Machine-learning estimates for materials that may not exist (not first-principles results).

According to ML-DFT-r2SCAN, the hafnium zirconium titanium oxide Hf3Zr4TiO16 [C2/m] has a vib. free energy (50 K) of 69 meV atom⁻¹.